Values estimated by a neural network for known or invented materials:

When a (211) slab of MgTiO₃ (magnesium titanate) (I4/mcm) is calculated with ML-r2SCAN+rVV10, the E_surf is 1.02 J/m^2.

When amorphous Te₅₈Ge₂₉Si₁₃ is calculated with ML-r2SCAN+rVV10 (remark: a learned potential made the glass), the density is 5.01 g cm⁻³.

We ran ML-r2SCAN+rVV10 with HSE06 band edges on an arsenic-site vacancy (VAs) in rubidium silver arsenide (Rb₂AgAs) (Cmcm) (in the growth regime where the defect forms most readily) (remark: further charges may be stable) and found that its E_form (EF at midgap) is 1.00 eV.

When amorphous Al₂O₃-Ta₂O₅-Bi₂O₃ (42 mol% Ta₂O₅ and 15 mol% Bi₂O₃, balance Al₂O₃) is calculated with ML-r2SCAN+rVV10 (remark: a learned potential made the glass), the Young's modulus is 98 GPa.

When a TaS₂ contact to monolayer SnS₂ is calculated with ML-r2SCAN+rVV10, the unrelaxed W_sep is 0.24 J/m^2.

When ZnSnGe (P4/nmm) is calculated with ML-r2SCAN, the intrinsic resistivity at 300 K is 22.6 micro-ohm cm.

We ran ML-r2SCAN+rVV10 on amorphous Y₀.₆Hf₀.₄O₀.₈₇N₀.₅₅ (remark: a learned potential made the glass) and found that its formation energy per atom is -2.95 eV per atom.

We ran ML-r2SCAN+U and HSE06 on Ti₃P₂O₁₀H₂ (P2₁/c) and found that its electronic contribution to the dielectric constant is 3.46.

We ran ML-r2SCAN on amorphous Co43Fe33Ti24 (remark: a learned potential made the glass; the modulus is about 15% above a fully relaxed glass's) and found that its Young's modulus is 144 GPa.

When the Mo–Ti exchange defect in titanium molybdenum antimonide (Ti₃Mo₃Sb₂) (R32) (charge: 0) is calculated with ML-r2SCAN, the total energy change on exchanging the positions of two nearby atoms is 0.43 eV.

We ran ML-r2SCAN on TaNi3 on Ga2AsP(110) and found that its interfacial energy is 0.99 J/m^2.

We ran ML-r2SCAN+rVV10 with HSE06 band edges on Co(0001) on SiO2(110) (rutile structure) and found that its n-type barrier height is 3.74 eV.